Machine-learning estimates, not calculations

## quartz-type GeO2, nearest-neighbor pair of a Ge interstitial and interstitial Cu
surrogate HSE06 results
complex binding energy for total charge +4: -2.12 eV

## monoclinic ZrO2 in P21/c, F_O-Mn_i complex
ML-estimated HSE06 results
binding energy of the complex formed via F_O(+1) + Mn_i(+4) → F_O–Mn_i(+5): -0.68 eV

## zinc-blende SiGe, F on Ge's site next to P on Si's site, an ordered alloy
estimated HSE06 results
binding energy of the pair in charge state -2: 1.5 eV

## monoclinic HfO2, single C atom replacing O paired with P at a site normally held by Hf at nearest-neighbour distance
ML-predicted HSE06 results
binding energy of the pair in charge state +7: 0.36 eV

## germanium, Al_Ge substitution next to interstitial C
ML-estimated HSE06 results
Fermi-level-dependent binding energy at the conduction band's bottom: 0.53 eV

## α-quartz SiO2, nearest-neighbor pair of P replacing a Si atom and substitutional As on the O sublattice
ML-HSE06 results
energy released by the reaction As_O(+1) + P_Si(+1) → As_O–P_Si(+2): -0.44 eV

## bixbyite Sc2O3, substitutional Ge on the Sc site paired with a single Zr atom replacing Sc at nearest-neighbour distance
ML-HSE06 results
binding energy with pair and constituents neutral: 2.34 eV

## alpha-GaN, P_N-O_i complex
surrogate HSE06 results
stabilization energy of the pair in P_N(+1) + O_i(+1) + 2 h⁺ → P_N–O_i(+4): 2.28 eV

## crystalline InGaZnO4, with Ga and Zn ordered in rows, Nb_In-Si_Ga complex
ML-estimated HSE06 results
binding energy at E_F = mid-gap: -0.42 eV

## rutile TiO2 in P42/mnm, Ga_O-La_Ti pair
ML-HSE06 results
pair binding energy at total charge +2: 0.5 eV

## 3C-SiC, complex of a single Ge atom replacing Si and substitutional B on the Si site at nearest-neighbour separation
ML-predicted HSE06 results
binding energy (positive if they attract) (Fermi level at the conduction band's bottom): 0 eV

## HfZrO4 in Pc, 1NN complex of a single Fe interstitial with In at a site normally held by Zr, an ordered alloy
ML-predicted HSE06 results
binding energy when E_F lies at the host's own trapped hole's level: 0.61 eV